Rough figures, taken from calculations and perturbed at random.

At the approximate r2SCAN level, the activation energy of diffusion for Ag migration by the vacancy mechanism in Pt (Fm-3m, fcc, on Pt's site, paired with a vacancy of Pt) is about 1.7 eV.
For Ta-vacancy-assisted migration of Ta-site Cr in bcc Ta (Im3̄m, #229), the activation energy of diffusion expected from approximate r2SCAN is 3.51 eV.
We report the approximate r2SCAN activation energy of diffusion for Mg migration by the vacancy mechanism in Nb (Im-3m, bcc, on Nb's site, paired with a vacancy of Nb) as about 3.2 eV.
With approximate r2SCAN, the activation energy of diffusion for Ni-vacancy-assisted migration of Ni-site Sn in fcc Ni (Fm3̄m, #225) is about 2.67 eV.
If you need the activation energy of diffusion for Pt-vacancy-assisted migration of Pt-site Ti in fcc Pt (Fm3̄m, #225) (remark: The lowest form has the vacancy as far from the guest as the definition allows, so they may repel, and be kept together only by the definition), approximate r2SCAN gives 2.52 eV.
